Calculated results with some random noise added

| formula | system | theory | remark | result |
|---|---|---|---|---|
| monoclinic HfO₂ | Ca substituting for Hf paired with Ti substituting for Hf | approximate HSE06 | the host may rearrange around Ca_Hf–Ti_Hf(+2); the host may rearrange around Ca_Hf(0) | binding energy (energy cost of separating the pair) for Ca_Hf× + Ti_Hf• + h⁺ ⇌ (Ca_Hf-Ti_Hf)•• 0.53 eV |
| monoclinic ZrO₂ | C substituting for O paired with C substituting for O | approximate HSE06 | C_O–C_O(+8) has rearranged away from the named sites; C_O–C_O(+8) may not be converged; the host may rearrange around C_O(+4); a level of C_O–C_O may be missing | binding energy (energy cost of separating the pair) for C_O•••• + C_O•••• ⇌ (C_O-C_O)•••••••• -0.86 eV |